formula; functional; remark; tensile modulus [GPa]
amorphous Sb53Ga8Se39; ML-r2SCAN+rVV10; a learned potential made the glass; 27.2
amorphous 68.4HfO2–19.7In2O3–11.8La2O3 (mol%); ML-r2SCAN+rVV10; a learned potential made the glass; 117
amorphous 52.6SnO2–14.3In2O3–17.1ZnO–16HfO2 (mol%); ML-r2SCAN+rVV10; a learned potential made the glass; 122
amorphous 67ZrO2–33SiO2 (mol%); ML-r2SCAN+rVV10; a learned potential made the glass; 109
amorphous Pt31H54C15 (mass density 1.798 g cm⁻³); ML-r2SCAN+rVV10; a learned potential made the glass; 70
amorphous Fe60Zr40 oxide; ML-r2SCAN+rVV10; a learned potential made the glass; 117
amorphous 53.7SiO2–18.3Y2O3–24.4TiO2–3.7Ga2O3 (mol%); ML-r2SCAN+rVV10; a learned potential made the glass; 92
amorphous 37.9Ta2O5–62.1GeO2 (mol%); ML-r2SCAN+rVV10; a learned potential made the glass; 75
amorphous 57.5La2O3–31.5CaO–11GeO2 (mol%); ML-r2SCAN+rVV10; a learned potential made the glass; 75
amorphous Al59N41 (mass density 2.514 g cm⁻³); ML-r2SCAN+rVV10; a learned potential made the glass; 240
amorphous 81B2O3–19La2O3 (mol%); ML-r2SCAN+rVV10; a learned potential made the glass; 57
amorphous 80.2HfO2–19.8Nb2O5 (mol%); ML-r2SCAN+rVV10; a learned potential made the glass; 123
amorphous 85.7SiO2–7.4Al2O3–6.9B2O3 (mol%); ML-r2SCAN+rVV10; a learned potential made the glass; 64
W59Si31Cu10 glass (mass density 3.056 g cm⁻³); ML-r2SCAN+rVV10; a learned potential made the glass; 322
amorphous 96.4SiO2–3.6B2O3 (mol%); ML-r2SCAN+rVV10; a learned potential made the glass; 62
amorphous Zn35In34Y31 oxide; ML-r2SCAN+rVV10; a learned potential made the glass; 103
amorphous Ga78N16Hf6 (mass density 2.341 g cm⁻³); ML-r2SCAN+rVV10; a learned potential made the glass; 104
amorphous 73.9Ta2O5–26.1BaO (mol%); ML-r2SCAN+rVV10; a learned potential made the glass; 79
Fe50P26Co14B10 glass; ML-r2SCAN; "a learned potential made the glass; the modulus is about 15% above a fully relaxed glass's"; 162
amorphous Sn51Ge27Ti22 oxide; ML-r2SCAN+rVV10; a learned potential made the glass; 107
amorphous 91Ta2O5–9Ga2O3 (mol%); ML-r2SCAN+rVV10; a learned potential made the glass; 90
amorphous Ge20As6Sb61Te13; ML-r2SCAN+rVV10; a learned potential made the glass; 33.2
amorphous 94.7TeO2–5.3Bi2O3 (mol%); ML-r2SCAN+rVV10; a learned potential made the glass; 43.9
amorphous 72.5SiO2–23.8GeO2–3.6Al2O3 (mol%); ML-r2SCAN+rVV10; a learned potential made the glass; 63
amorphous Si57Al36Ba7 oxynitride with 39% N; ML-r2SCAN+rVV10; a learned potential made the glass; 137
amorphous Ta29Si19S52; ML-r2SCAN+rVV10; a learned potential made the glass; 57
amorphous P23Ge4Se49Te24; ML-r2SCAN+rVV10; a learned potential made the glass; 15.9
amorphous W82La18 oxynitride with 20% N; ML-r2SCAN+rVV10; a learned potential made the glass; 60
Fe51Co35Ag9C5 glass; ML-r2SCAN; "a learned potential made the glass; the modulus is about 15% above a fully relaxed glass's"; 132
amorphous Si54K18S10Nb18; ML-r2SCAN+rVV10; a learned potential made the glass; 55
amorphous 17In2O3–31.6WO3–28.1ZrO2–23.4ZnO (mol%); ML-r2SCAN+rVV10; a learned potential made the glass; 83
amorphous Hf0.57Al0.32Si0.11O1.503N0.225; ML-r2SCAN+rVV10; a learned potential made the glass; 150